A fitted model's guesses for real and hypothetical materials (not simulated directly).

[ML-HSE] ruthenium telluride (RuTe2) (Pnnm, #58), nitrogen atom occupying a tellurium lattice site (remark: further charges may be stable): (0/1-) defect level above the top of the valence band = 0.55 eV